# ML estimates for materials that may not exist (not first-principles results)

Calculations on a-SiO2/a-HfO2 (oxide layer: 50% Mo + 50% Pr) with ML-DFT (r2SCAN) (remark: a learned potential made the glass; this method failed a lab check; the HfO2 is largely crystalline) yield a threshold shift of -0.40 V.
Calculations on a-SiO2/a-HfO2 (oxide layer: 50% Ag + 50% Mg) with ML-DFT (r2SCAN) (remark: a learned potential made the glass; this method failed a lab check; the HfO2 is largely crystalline) yield a threshold shift of -0.79 V.
With ML-DFT (r2SCAN), we obtain for amorphous SiO2/HfO2 with an oxide layer of 75% Na and 25% Mo (remark: a learned potential made the glass; this method failed a lab check; the HfO2 is largely crystalline) a threshold shift of -1.40 V.
Calculations on the a-SiO2/a-HfO2 interface with ScO_x interlayer (Sc dose 3.6×10¹⁴ cm⁻²) with ML-DFT (r2SCAN) (remark: a learned potential made the glass; this method failed a lab check; the HfO2 is largely crystalline) yield a threshold shift of -0.12 V.
Calculations on a-SiO2/a-HfO2 (oxide layer: 75% Sc + 25% Sr) with ML-DFT (r2SCAN) (remark: a learned potential made the glass; this method failed a lab check; the HfO2 is largely crystalline) yield a threshold shift of -0.45 V.
Calculations on amorphous SiO2/HfO2 with an oxide layer of 75% Tc and 25% Te with ML-DFT (r2SCAN) (remark: a learned potential made the glass; this method failed a lab check; the HfO2 is largely crystalline) yield a threshold shift of -0.34 V.
With ML-DFT (r2SCAN), we obtain for a-SiO2/a-HfO2 (oxide layer: 75% Ac + 25% Ca) (remark: a learned potential made the glass; this method failed a lab check; the HfO2 is largely crystalline) a threshold shift of -0.69 V.
With ML-DFT (r2SCAN), we obtain for a-SiO2/a-HfO2 (oxide layer: 50% Gd + 50% Zr) (remark: a learned potential made the glass; this method failed a lab check; the HfO2 is largely crystalline) a threshold shift of -0.26 V.
Calculations on a-SiO2/a-HfO2 (oxide layer: 50% Ac + 50% Sr) with ML-DFT (r2SCAN) (remark: a learned potential made the glass; this method failed a lab check; the HfO2 is largely crystalline) yield a threshold shift of -0.92 V.
Calculations on amorphous SiO2/HfO2 with an oxide layer of 75% Ti and 25% Ce with ML-DFT (r2SCAN) (remark: a learned potential made the glass; this method failed a lab check; the HfO2 is largely crystalline) yield a threshold shift of -0.30 V.
With ML-DFT (r2SCAN), we obtain for a-SiO2/a-HfO2 (oxide layer: 75% Al + 25% La) (remark: a learned potential made the glass; this method failed a lab check; the HfO2 is largely crystalline) a threshold shift of -0.16 V.
Calculations on amorphous SiO2/HfO2 with an oxide layer of 75% Mo and 25% Ba with ML-DFT (r2SCAN) (remark: a learned potential made the glass; this method failed a lab check; the HfO2 is largely crystalline) yield a threshold shift of -0.67 V.